ML estimates for materials that may not exist:

[ML-HSE06+SOC] junction between InxAl1−xAs (x = 0.6875) and MgS1−xSex (x = 0.5625) grown on GaSb(001) (remark: this method failed a lab check): hole barrier from the first layer into the second = 1.73 eV
[ML-r²SCAN+rVV10] C9H10Ru2S (P-1): predicted band gap = 2.35 eV
[ML-r²SCAN+rVV10] ZrTiTe4 homobilayer (remark: this method failed a lab check): work of separation = 0.343 J/m²
[ML-r²SCAN+rVV10] K3Bi2PuS6 (C2/m): formation energy = -1.31 eV/atom
[ML-r²SCAN] Ag5CoF8 (Pnnm): predicted band gap = 0.41 eV
[ML-r²SCANh] CdC4O4 (I4/mcm): static dielectric constant = 7.1
[ML-r²SCAN+rVV10] TiZr3C2 (Imma), (010) surface: work function = 3.33 eV
[ML-r²SCAN] solid solution of potassium in silver at a temperature of 650 K: free energy of segregation to grain boundaries = -0.81 eV
[ML-HSE] Sr2ZnSnO5 (Cmc21): electronic permittivity = 3.65
[ML-r²SCAN+rVV10] scandium trialuminide (111)–beryllium oxide (10−10) (wurtzite structure) interface (remark: this method failed a lab check): work of separation = 0.55 J/m²
[ML-r²SCAN] Y5RhTa4 (P4/mmm): plasma frequency = 3.50 eV
[ML-DD-RSH-CAM] K4Ru(NO2)6 (R-3), potassium vacancy (remark: further charges may be stable): transition level above valence band (0/-1) = 2.46 eV
[ML-r²SCAN] Sc6Ge2SnS3 (C2/m): plasma frequency = 2.79 eV
[ML-r²SCAN+rVV10 with HSE06 band edges] Zn(0001) on Na2O(111) (antifluorite structure): electron barrier = 1.70 eV
[ML-HSE] amorphous La62Si33Ti5 oxide (remark: a learned potential made the glass): predicted gap with tail states = 5.24 eV
[ML-r²SCAN+rVV10] a-Co–Se (46 at.% Co and 54 at.% Se) (remark: a learned potential made the glass): formation energy = -0.22 eV/atom
[ML-r²SCAN with HSE06's shift] a-Ti-Zr-Hf-Si-O-N (cation ratio Ti:Zr:Hf:Si = 77:10:9:4, N/(N+O) = 0.39) (remark: a learned potential made the glass; this method failed a lab check): predicted Tauc gap = 3.08 eV
[ML-r²SCAN+rVV10, quasi-harmonic to first order] CaNi3Ga2 (P6/mmm): mean linear thermal expansion at 300 K by r2SCAN = 12.2 10⁻⁶/K
[ML-r²SCAN] Y2Sc4Ni3Ag6Ge3Se18 (I4/mmm), (101) surface: work function = 4.90 eV
[ML-r²SCAN+U] MgV2Si2AgO8 (C2221): shear modulus = 63 GPa
[ML-r²SCAN with HSE06 band edges] V3Ir/α-Ga2O3 (0001) stack (remark: this method failed a lab check): electron barrier = 0.34 eV
[ML-r²SCAN] TaBi (P4/nmm): phonon-limited resistivity at 300 K = 49 μΩ cm
[ML-DD-r²SCANH with spin-orbit coupling] SrCa3O4 (C2/m): predicted band gap = 6.47 eV
[ML-HSE] Sr3Cr2WO9 (P63/mmc): electronic permittivity = 4.73